Estimates, from a fitted model

# ML-estimated fundamental band gap [electron volts]; ML-estimated T_m [kelvin]; ML-estimated high-frequency relative permittivity; ML-estimated formation enthalpy [eV atom⁻¹]; ML-estimated static dielectric constant ε(0)
SmAlCrO6: 2.48, 1500, 4.17, -2.81, 12.8
Zn0.52Cd2.48As2: 0.32, 1000, 15.6, -0.15, 22.5
Te2WSe7: 1.02, 760, 11.6, -0.15, 23.3
CdCr1.88B0.12S4: 1.63, 1600, 7.2, -0.88, 10.7
KInGe2Se6: 2.19, 910, 6.0, -0.64, 11.1
In0.91Ga0.09P: 1.47, 1300, 9.3, -0.36, 12.4
LaAgO2: 3.60, 2000, 4.29, -2.40, 11.0
Zn0.97Cu0.03O: 3.20, 2000, 3.75, -1.78, 8.8
SrScCuS2.8Se0.2: 2.11, 1500, 6.6, -1.84, 16.4
CuAl0.92Ga0.08Te2 (I-42d, no. 122): 2.01, 1200, 7.7, -0.45, 9.6
K16BeSn2S13: 2.73, 1100, 3.34, -1.29, 7.8
ZnInGeN3: 2.14, 1600, 5.4, -0.28, 10.9
BeAlGeO4(OH): 6.38, 1500, 2.89, -2.52, 7.1
BaCa5Te6: 3.36, 2000, 5.8, -1.90, 11.0
CsCl0.92I0.08O4: 6.06, 520, 2.19, -0.74, 5.2
Cu1.75Li0.25SnS3: 1.02, 1000, 8.3, -0.51, 12.3